{"compound": "Sr2La2MgHf3O12", "space_group": "P21/c", "method": "ML-DFT-HSE06", "predicted band gap [eV]": 5.90}
{"compound": "SrPdVO5", "space_group": "P-1", "method": "ML-DFT-HSE06", "predicted band gap [eV]": 1.46}
{"compound": "ZnI2O2F4", "space_group": "C2/m", "method": "ML-DFT-HSE06", "predicted band gap [eV]": 3.41}
{"compound": "Na3GaS3", "space_group": "P-42m", "method": "ML-G0W0 with spin-orbit coupling", "predicted band gap [eV]": 4.36}
{"compound": "KGe3P3", "space_group": "Pmc21", "method": "ML-DFT-HSE06", "predicted band gap [eV]": 1.80}
{"compound": "Au3Cu3Ta2Te8", "space_group": "R3m", "method": "ML-DFT-HSE06", "predicted band gap [eV]": 1.70}
{"compound": "Y3Hf3Ga10Ag9Te6S24", "space_group": "P-1", "method": "ML-DFT-HSE06", "predicted band gap [eV]": 1.79}
{"compound": "SrCd3Hg2Se2S6", "space_group": "P-1", "method": "ML-G0W0 with spin-orbit coupling", "predicted band gap [eV]": 2.18}
{"compound": "Ba2SnS4", "space_group": "P21/m", "method": "ML-DFT-HSE06", "predicted band gap [eV]": 3.13}
{"compound": "RaLi2HfS4", "space_group": "Cm", "method": "ML-DFT-HSE06", "predicted band gap [eV]": 2.15}
{"compound": "CdPdW2F12", "space_group": "P63/mmc", "method": "ML-DFT-HSE06", "predicted band gap [eV]": 2.24}
{"compound": "Na2TcH9", "space_group": "P-62m", "method": "ML-DFT-HSE06", "predicted band gap [eV]": 5.77}
{"compound": "NaLiCaSiTe4", "space_group": "P21/c", "method": "ML-DFT-HSE06", "predicted band gap [eV]": 1.96}
{"compound": "KBaSb", "space_group": "P-62m", "method": "ML-DFT-HSE06", "predicted band gap [eV]": 1.31}
{"compound": "SnB5O7F3", "space_group": "P-1", "method": "ML-DFT-HSE06", "predicted band gap [eV]": 5.86}
{"compound": "BaMg3Zn8Te12", "space_group": "P1", "method": "ML-HSEsol", "predicted band gap [eV]": 2.24}
{"compound": "Ge2CS2", "space_group": "I-4m2", "method": "ML-DFT-HSE06", "predicted band gap [eV]": 1.24}
{"compound": "ScAlSiTe", "space_group": "P-3m1", "method": "ML-DFT-HSE06", "predicted band gap [eV]": 0.00}
{"compound": "La6WO12", "space_group": "R-3", "method": "ML-DFT-HSE06", "predicted band gap [eV]": 4.61}
{"compound": "BaRaSr4Sb4O16", "space_group": "Amm2", "method": "ML-DFT-HSE06", "predicted band gap [eV]": 3.29}
{"compound": "Cd4SBr4O", "space_group": "Cmmm", "method": "ML-G0W0 with spin-orbit coupling", "predicted band gap [eV]": 2.75}
{"compound": "Co2Mn3O8", "space_group": "Pmn21", "method": "ML-DFT-HSE06", "predicted band gap [eV]": 2.50}
{"compound": "KLiO2", "space_group": "C2/m", "method": "ML-DFT-HSE06", "predicted band gap [eV]": 4.45}
{"compound": "CsGe2Br5", "space_group": "P1", "method": "ML-DFT-HSE06", "predicted band gap [eV]": 2.47}